Properties predicted by machine learning:

When S vacancy hopping in CoS2 (cobalt disulfide) (space group Pa-3, cubic) (path: the easiest) is calculated with ML-r2SCAN on a learned potential's paths, the activation barrier for hopping is 1.91 eV.

When interstitial Na diffusion in NaLiS (space group Pnma, orthorhombic) (ion charge: 1, path: the easiest) is calculated with ML-r2SCAN on a learned potential's paths, the activation barrier for hopping is 0.23 eV.

We ran ML-HSE06 on a learned potential's paths on Zr migration by the vacancy mechanism in MgZnZrO4 (space group Imma) (charge: 1, path: the easiest) and found that its activation barrier for hopping is 1.91 eV.

We ran ML-r2SCAN on a learned potential's paths on interstitial Mg diffusion in Mg5Be3CdTe9 (space group Fdd2, orthorhombic) (ion charge: 2, path: the easiest) and found that its activation barrier for hopping is 0.52 eV.

When Se migration by the vacancy mechanism in PbBi2Se4 (space group Imm2) (path: the easiest) is calculated with ML-r2SCAN+rVV10 on a learned potential's paths, the activation barrier for hopping is 0.98 eV.

When interstitial O diffusion in Sr4Mg6Zn2Sn3O18 (space group Pna2_1, orthorhombic) (path: the easiest) is calculated with ML-HSE06 on a learned potential's paths, the activation barrier for hopping is 1.20 eV.

We ran ML-r2SCAN on a learned potential's paths on F vacancy hopping in PtP4F12 (space group I-43m, cubic) (ion charge: -1, path: the easiest) and found that its activation barrier for hopping is 0.22 eV.

We ran ML-HSE06 on a learned potential's paths on O vacancy hopping in CuBr2·4H2O (space group P2_1/c, monoclinic) (ion charge: -2, path: the easiest) and found that its activation barrier for hopping is 0.70 eV.

We ran ML-HSE06 on a learned potential's paths on interstitial Ge diffusion in stannite Cu2CoGeSe4 (ion charge: 1, path: the easiest) and found that its activation barrier for hopping is 0.59 eV.

We ran ML-HSE06 on a learned potential's paths on interstitial Ag diffusion in La3AgGeSe7 (space group P6_3, hexagonal) (ion charge: 1, path: the easiest) and found that its activation barrier for hopping is 0.21 eV.

When Ge vacancy hopping in TiMo2Ge6 (space group C222, orthorhombic) (path: the easiest) is calculated with ML-r2SCAN on a learned potential's paths, the activation barrier for hopping is 0.42 eV.

When O vacancy hopping in Bi2O3 (bismuth oxide) (space group Pnma, orthorhombic) (ion charge: -2, path: the easiest) is calculated with ML-r2SCAN+rVV10 on a learned potential's paths, the activation barrier for hopping is 0.45 eV.

When Zn vacancy hopping in Zn2AlCr3S8 (space group R-3m, rhombohedral) (ion charge: 1, path: the easiest) is calculated with ML-HSE06 on a learned potential's paths, the activation barrier for hopping is 0.95 eV.

When Te vacancy hopping in Pr3RhTe4 (space group P2_1/m, monoclinic) (ion charge: 2, path: the easiest) is calculated with ML-r2SCAN+rVV10 on a learned potential's paths, the activation barrier for hopping is 1.37 eV.

When S vacancy hopping in In5S8 (space group F-43m, cubic) (path: the easiest) is calculated with ML-r2SCAN on a learned potential's paths, the activation barrier for hopping is 0.77 eV.

We ran ML-r2SCAN on a learned potential's paths on Mg vacancy hopping in rock-salt magnesium oxide (ion charge: 2, path: the easiest) and found that its activation barrier for hopping is 2.14 eV.

When N vacancy hopping in U2AlN (space group P6_3/mmc, hexagonal) (path: the easiest) is calculated with ML-r2SCAN on a learned potential's paths, the activation barrier for hopping is 2.24 eV.

We ran ML-r2SCAN on a learned potential's paths on Cu migration by the interstitial mechanism in Cu2MnSnS4 (space group I-42m) (charge: 1, path: the easiest) and found that its activation barrier for hopping is 0.17 eV.

When interstitial Ga diffusion in Fe3Ga3Ge4 (space group Im-3m, cubic) (path: the easiest) is calculated with ML-r2SCAN on a learned potential's paths, the activation barrier for hopping is 0.43 eV.

When Ni migration by the vacancy mechanism in Ni2SiO4 (space group Pnma) (charge: 2, path: the easiest) is calculated with ML-r2SCAN+U on a learned potential's paths, the activation barrier for hopping is 1.01 eV.

When Zn vacancy hopping in Zn2V2O7 (zinc pyrovanadate) (space group Fdd2, orthorhombic) (ion charge: 2, path: the easiest) is calculated with ML-r2SCAN on a learned potential's paths, the activation barrier for hopping is 0.84 eV.

We ran ML-HSE06 on a learned potential's paths on interstitial Cs diffusion in CsCuTe (space group Pnma, orthorhombic) (ion charge: 1, path: the easiest) and found that its activation barrier for hopping is 0.15 eV.

When Ba migration by the vacancy mechanism in BaCu2Fe(VO4)3 (space group Imma) (charge: 2, path: the easiest) is calculated with ML-HSE06 on a learned potential's paths, the activation barrier for hopping is 2.21 eV.

When Sb vacancy hopping in Hf2ZrSbO8 (space group P4/m, tetragonal) (ion charge: 3, path: the easiest) is calculated with ML-HSE06 on a learned potential's paths, the activation barrier for hopping is 2.42 eV.

We ran ML-r2SCAN on a learned potential's paths on interstitial Al diffusion in InAlP2 (space group I-42d, tetragonal) (ion charge: 3, path: the easiest) and found that its activation barrier for hopping is 1.54 eV.

When Zn vacancy hopping in Zn2P2S7 (space group C2, monoclinic) (ion charge: 1, path: the easiest) is calculated with ML-r2SCAN on a learned potential's paths, the activation barrier for hopping is 0.94 eV.

We ran ML-r2SCAN on a learned potential's paths on O vacancy hopping in ScTaO4 (scandium tantalate) (space group C2/m, monoclinic) (ion charge: -2, path: the easiest) and found that its activation barrier for hopping is 0.75 eV.

When O migration by the vacancy mechanism in La2CoS2O2 (space group P21/m) (charge: -2, path: the easiest) is calculated with ML-HSE06 on a learned potential's paths, the activation barrier for hopping is 0.84 eV.

We ran ML-HSE06 on a learned potential's paths on Bi migration by the vacancy mechanism in Bi2Se3 (space group R-3m) (charge: 3, path: the easiest) and found that its activation barrier for hopping is 1.25 eV.

We ran ML-HSE06 on a learned potential's paths on interstitial S diffusion in CsCuP2S6 (space group P31c, trigonal) (path: the easiest) and found that its activation barrier for hopping is 0.64 eV.

When O vacancy hopping in ScAlO3 (scandium aluminate) (space group Pnma, orthorhombic) (ion charge: -2, path: the easiest) is calculated with ML-r2SCAN on a learned potential's paths, the activation barrier for hopping is 0.84 eV.

We ran ML-r2SCAN on a learned potential's paths on interstitial Y diffusion in Y (yttrium) (space group Im-3m, cubic) (path: the easiest) and found that its activation barrier for hopping is 0.15 eV.